calcite-type TmBO3 (at 300 kelvin) was studied in ML-r2SCAN+U, where its lattice thermal conductivity along [001] equals 8 W/m-K.
Cs2Sn3Sc2Sb2S10 (C2/m) was studied in ML-r2SCAN+rVV10, where its phonon free energy at 200 K equals 2 meV/atom.
Zr3SiO8 (P-43m) was studied in ML-r2SCAN+U shifted to the HSE06 gap, where its energy at which direct absorption first reaches 1 per micrometre equals 5.7 eV.
Cmc21 ZrGeTe4(010) on P-3m1 SrMg2Sb2(10-11) was studied in ML-r2SCAN+rVV10, where its shortest interatomic distance across the interface equals 2.9 Å.
TiGeO4 (I4_1/a, #88) was studied in ML-r2SCAN + SOC, where its SOC-induced spin-splitting parameter α (conduction band) equals 0.000 eV Å.
CsMnMoO4F (P-1, #2) was studied in ML-HSE, where its magnetisation μ0M equals 0.00 T.
Fe3ZnMg (R-3m) was studied in ML-r²SCAN, where its vibrational energy at 0 K equals 36 meV/atom.
Within ML-r²SCAN, ordered Sr0.125Ca0.875 (Fm-3m, #225) is found to have a 44 component of the elastic stiffness tensor in Voigt notation of 16 GPa.